formula, functional, rigid work of separation [J m-2]
single-layer ZrS2 contacted by ZrSiS, ML-r²SCAN+rVV10, 0.27
single-layer SnSe2 contacted by graphite, ML-r²SCAN+rVV10, 0.29
single-layer WS2 contacted by VN(100), ML-r²SCAN+rVV10, 0.57
monolayer BiOBr on Rh(111), ML-r²SCAN+rVV10, 0.60
single-layer HfSe2 contacted by NiTe2, ML-r²SCAN+rVV10, 0.28
monolayer Bi2Se3 on CoSi2(111), ML-r²SCAN+rVV10, 0.40
single-layer BiOBr contacted by Ir(110), ML-r²SCAN+rVV10, 0.76
single-layer ZrNCl contacted by Ga(010), ML-r²SCAN+rVV10, 0.19